ML-r2SCAN predicts that tetragonal KRbBaSrIn2F12 (P-4, tetragonal) has a cohesive energy of the solid of 4.5 eV atom⁻¹.

ML-r2SCAN gives rhombohedral La3Mg2ZnFePt7 (R-3m, rhombohedral) a cohesive energy of the solid of 5.3 eV atom⁻¹.

ML-r2SCAN predicts that Hf2Co3Si (R-3m) has a cohesive energy of the solid of 5.9 eV atom⁻¹.

ML-r2SCAN gives trigonal Be4P (P312, trigonal) a cohesive energy of the solid of 3.6 eV atom⁻¹.

ML-r2SCAN+rVV10 gives monoclinic CN (Cm, monoclinic) a cohesive energy of the solid of 6.0 eV atom⁻¹.

ML-r2SCAN predicts that ZnCrO2 (R3m) has a cohesive energy of the solid of 4.5 eV atom⁻¹.

ML-r2SCAN predicts that monoclinic Na8Y4LuAl3Ir2O18 (Cc, monoclinic) has a cohesive energy of the solid of 5.6 eV atom⁻¹.

ML-r2SCAN gives tetragonal Sr3Mg17Ti2Ir2 (I4/mmm, tetragonal) a cohesive energy of the solid of 2.5 eV atom⁻¹.

ML-r2SCAN gives In2Co2Zr (R-3m) a cohesive energy of the solid of 4.1 eV atom⁻¹.

ML-r2SCAN gives V2Zn6Cu6W (P-31m) a cohesive energy of the solid of 3.3 eV atom⁻¹.

ML-r2SCAN gives rhombohedral NiAlCr2Se6 (R3, rhombohedral) a cohesive energy of the solid of 3.7 eV atom⁻¹.

ML-r2SCAN predicts that hexagonal In5GaCo3Au2 (P-6c2, hexagonal) has a cohesive energy of the solid of 3.3 eV atom⁻¹.

ML-r2SCAN+rVV10 gives cubic Hf9Ti2Nb3Si6 (Fm-3m, cubic) a cohesive energy of the solid of 6.6 eV atom⁻¹.

ML-r2SCAN predicts that monoclinic La3Ni4In2 (C2/m, monoclinic) has a cohesive energy of the solid of 4.3 eV atom⁻¹.

ML-r2SCAN predicts that trigonal Sc3GeS2 (P3m1, trigonal) has a cohesive energy of the solid of 5.3 eV atom⁻¹.

ML-r2SCAN predicts that tetragonal Sr2GaAu3Sb4 (P-4m2, tetragonal) has a cohesive energy of the solid of 3.3 eV atom⁻¹.

ML-r2SCAN predicts that tetragonal SrMg6Rh2 (P4/mmm, tetragonal) has a cohesive energy of the solid of 2.7 eV atom⁻¹.

ML-r2SCAN gives monoclinic Ba6Y8Zn5Ir (C2/m, monoclinic) a cohesive energy of the solid of 3.2 eV atom⁻¹.

ML-r2SCAN gives rhombohedral Ca3Zn3Sb6As4Pt6 (R-3, rhombohedral) a cohesive energy of the solid of 3.9 eV atom⁻¹.

ML-r2SCAN gives hexagonal V3Ga3PdS6 (P63mc, hexagonal) a cohesive energy of the solid of 4.3 eV atom⁻¹.

ML-r2SCAN gives Al7Co8Ni48B (F-43m) a cohesive energy of the solid of 4.7 eV atom⁻¹.

ML-r2SCAN predicts that tetragonal MnIr3Rh2 (P4/mmm, tetragonal) has a cohesive energy of the solid of 6.1 eV atom⁻¹.

ML-r2SCAN predicts that tetragonal Ti2Pd2Au (P4/mbm, tetragonal) has a cohesive energy of the solid of 4.7 eV atom⁻¹.

ML-r2SCAN predicts that trigonal CuMg31V15WO72 (P3, trigonal) has a cohesive energy of the solid of 5.6 eV atom⁻¹.

ML-r2SCAN gives hexagonal MoNiAs2 (P63/mmc, hexagonal) a cohesive energy of the solid of 4.4 eV atom⁻¹.

ML-r2SCAN+rVV10 predicts that monoclinic Na2Ti5O11 (C2/m, monoclinic) has a cohesive energy of the solid of 6.4 eV atom⁻¹.

ML-r2SCAN+rVV10 gives tetragonal Ba2TiS4 (I4/mmm, tetragonal) a cohesive energy of the solid of 5.2 eV atom⁻¹.

ML-r2SCAN predicts that monoclinic Ru3TiO (C2/c, monoclinic) has a cohesive energy of the solid of 6.1 eV atom⁻¹.

ML-r2SCAN predicts that monoclinic Y8Mg2Al (C2/m, monoclinic) has a cohesive energy of the solid of 3.7 eV atom⁻¹.

ML-r2SCAN gives MgPd2Au5 (I4/mmm) a cohesive energy of the solid of 3.7 eV atom⁻¹.

ML-r2SCAN gives hexagonal SrMoGe (P-62m, hexagonal) a cohesive energy of the solid of 3.9 eV atom⁻¹.

ML-r2SCAN predicts that cubic Ta5Al2Ga3N5 (Fm-3m, cubic) has a cohesive energy of the solid of 6.1 eV atom⁻¹.